| crystal | space group | case | theory | remark | result |
|---|---|---|---|---|---|
| amorphous zinc silicon oxide (Zn0.52Si0.48O1.48) | - | - | ML-r2SCAN+rVV10 | a learned potential made the glass | mass density 3.67 g/cm3 |
| AuPO3 | Pnna | - | ML-r²SCAN | without LO-TO splitting | top zone-centre optical mode 1257 cm^-1 |
| CdTe/Zn0.1875Cd0.5Mg0.3125Te on CdTe(110) | - | - | ML-HSE06+SOC | this method failed a lab check | conduction band offset (Zn0.1875Cd0.5Mg0.3125Te relative to CdTe) 0.26 eV |
| cubic BaCa7TeS7 | F-43m, cubic | - | ML-r2SCAN+rVV10, averaged at 300 K | - | average effective mass of holes 1.32 m_0 |
| CuPt–a-ZrO2 interface | - | - | ML-r²SCAN | a learned potential made the glass; this method failed a lab check | effective work function 4.75 eV |
| orthorhombic AgScV2Te4 | Pmna, orthorhombic | - | ML-r²SCAN | - | compression modulus 56 GPa |
| tetragonal Pd3Mn2 | P4/mmm, tetragonal | (001) slab | ML-r²SCAN | - | meta-GGA (r2SCAN) adsorption energy for *H -0.30 eV |
| CaMgZn2In8Si4N16 | R-3m | - | ML-r2SCANh | - | low-frequency dielectric constant 17.0 |
| zinc-blende MnTe | - | - | ML-r2SCAN+rVV10 | without LO-TO splitting | top zone-centre optical mode 188 cm^-1 |
| orthorhombic Y4Hf4N9 | Immm, orthorhombic | - | ML-r²SCAN | - | direction-averaged coefficient of linear thermal expansion (CLTE) at 300 K 7.2 10⁻⁶/K |
| amorphous Si17.3Zr8.9Ga9.2O61.4N3.2 | - | - | ML-r2SCAN+rVV10 | a learned potential made the glass | mass density 3.64 g/cm3 |
| hexagonal SrAl2 | P63/mmc, hexagonal | (0001) slab | an ML model of the study of adsorption in HSE06+D4 (starting from r2SCAN's structures) | - | HSE06-D4 Ead of H -0.58 eV |
| amorphous Ta13.4Si13Y8.8O49.3N15.6 | - | - | ML-r²SCAN | a learned potential made the glass | formation energy per atom (ΔEf) -2.65 eV atom⁻¹ |
| Sr3V2O7 | I4/mmm | - | ML-PBEsol+U | without LO-TO splitting | top zone-centre optical mode 659 cm^-1 |
| trigonal Y3MgBe3S9 | P3, trigonal | - | ML-r2SCAN+rVV10 | without LO-TO splitting | top zone-centre optical mode 593 cm^-1 |
| monoclinic C6H12MnN8O2 | C2/c, monoclinic | - | ML-r2SCAN+rVV10 | - | predicted VBM–CBM gap 2.20 eV |